| Compound | Symmetry | Case | Method | Remark | Result |
|---|---|---|---|---|---|
| two-layer FeCoTe4 slab | - | - | ML-r²SCAN+rVV10 | this method failed a lab check | work of separation 0.57 J m-2 |
| cubic NaAlO2 | No. 230 | - | ML-HSE06 | - | ε_inf 2.4 |
| orthorhombic Sr9Y6SbIr6Pt5 | No. 71 | - | ML-r2SCAN | - | unscreened plasma frequency 2.1 eV |
| monoclinic RbSbS2 | No. 15 | N_S, Δμ at the growth limit of lowest defect ΔHf | ML-r²SCAN with HSE06 band edges | further charges may be stable | ΔHf (EF = E_VBM + Eg/2) 2.7 eV |
| monoclinic Ba4Cr4Fe2Si4O21 | No. 12 | - | ML-r²SCAN+U+rVV10 | - | hole effective mass 13 m0 |
| BP(110) with a ZrGe overlayer | - | - | ML-r2SCAN | - | interface energy 1.2 J m-2 |
| RuAl(110)/WSi2(101) interface | - | - | ML-r²SCAN+rVV10 | this method failed a lab check | work of separation 4.1 J m-2 |
| cubic Rh | No. 225 | isolated Mn solute atom | ML-r2SCAN | - | solution energy relative to the elemental solute -0.8 eV |